Properties predicted by machine learning for possibly hypothetical materials (not first-principles results):

When nitrogen at the oxygen position in LiTa<sub>3</sub>O<sub>8</sub> in Cmcm is calculated with ML-r2SCAN with HSE06 band edges (remark: further charges may be stable), the (-1/0) defect level above the top of the valence band is 1.7 eV. When an a-Si<sub>0.8</sub>Ga<sub>0.2</sub>S<sub>1.9</sub> gate dielectric on 4H-SiC is calculated with ML-r2SCAN with hybrid band edges (remark: a learned potential made the glass; this method failed a lab check), the conduction band discontinuity (insulator relative to the semiconductor) is 1.5 eV. We ran ML-r²SCAN on a dilute Al solute in Pt in Fm-3m and found that its dissolution energy from the elemental solute is -3.0 eV. We ran ML-HSE on Ca<sub>4</sub>Mn<sub>3</sub>O<sub>3</sub>(NiO<sub>3</sub>)<sub>3</sub>(CO<sub>3</sub>) in P6<sub>3</sub> and found that its high-frequency dielectric constant is 4.3. We ran ML-r2SCAN+rVV10 on the Mo(111)/MoTe<sub>2</sub> monolayer junction and found that its unrelaxed work of separation W<sub>sep</sub> is 1.7 J/m2. We ran ML-r²SCAN on Mg<sub>4</sub>Sc<sub>3</sub>Ti<sub>3</sub>Ga<sub>4</sub>C in P4/mmm and found that its Drude plasma energy ħΩ_p is 2.0 eV. When CdS(0001) covered by MoIr is calculated with ML-r2SCAN with HSE06 band edges (remark: this method failed a lab check), the electron barrier height is 0.0 eV. We ran ML-r2SCAN on a learned potential's paths on O<sub>i</sub> diffusion in SrBi<sub>2</sub>ScO<sub>6</sub> in R3 (path: the easiest) and found that its migration barrier E<sub>m</sub> is 1.1 eV. When Pnma Co2Si(001) on Cmcm Ta3N5(001) is calculated with ML-r2SCAN+rVV10 with HSE06 band edges (remark: this method failed a lab check), the electron barrier height is 0.4 eV. When Ga2Ti43O22 in P3m1 is calculated with ML-r²SCAN, the estimated energy band gap is 0.0 eV. We ran ML-r2SCAN+rVV10 on a film of Pd(111) on Ta-terminated tungsten carbide-type TaN(0001) (remark: this method failed a lab check) and found that its work of separation W<sub>sep</sub> is 5.8 J/m2. We ran ML-r²SCAN on the (021) face of RaUGe<sub>2</sub>O<sub>8</sub> in Pnma (from the bulk band edges) and found that its VBM depth below vacuum is 7.4 eV.